| compound | theory | remark | work of separation [J/m²] |
|---|---|---|---|
| interface between Au (111) and TiAl-terminated Ti3AlN (001) | ML-r2SCAN+rVV10 | this method failed a lab check | 3.37 |